Predictions of a model fitted to DFT for possibly hypothetical materials

ML-r2SCAN run on Ba2SrNpO6 (P21/c) finished: m*_DOS (electrons) = 15 m_e
ML-r2SCAN run on barium cobalt vanadate (I41/acd) finished: m*_DOS (electrons) = 9 m_e
ML-r²SCAN+rVV10 run on Fr4K3NaCl8 (R-3m) finished: m*_DOS (electrons) = 0.4 m_e
ML-r²SCAN+rVV10 run on Ag2BaPuBr8 (P-1) finished: m*_DOS (electrons) = 11 m_e
ML-r²SCAN+U run on PbMoF5 (P212121) finished: m*_DOS (electrons) = 2.0 m_e
ML-r2SCAN run on TmBiHgO4 (C2/m) finished: m*_DOS (electrons) = 1.0 m_e
ML-r2SCAN run on NdRhO3 (Pnma) finished: m*_DOS (electrons) = 5 m_e
ML-r2SCAN run on RbKNa2Li12Si4O16 (I4/m) finished: m*_DOS (electrons) = 0.5 m_e
ML-r²SCAN+U run on CuCrRuO6 (Cc) finished: m*_DOS (electrons) = 4 m_e
ML-r²SCAN+rVV10 run on YLaI6 (C2) finished: m*_DOS (electrons) = 4 m_e
ML-r²SCAN+U run on ZnNiF5 (P21/c) finished: m*_DOS (electrons) = 5 m_e
ML-r2SCAN run on manganese disulfide (P21/c) finished: m*_DOS (electrons) = 3 m_e
ML-r²SCAN+U run on BaMo2(P2O7)2 (C2/c) finished: m*_DOS (electrons) = 4 m_e
ML-r2SCAN run on LuO2 (C2/c) finished: m*_DOS (electrons) = 6 m_e
ML-r2SCAN run on H2PdF6 (P42/mnm) finished: m*_DOS (electrons) = 3 m_e
ML-r²SCAN+rVV10 run on CaSrAg2As2 (P-3m1) finished: m*_DOS (electrons) = 0.14 m_e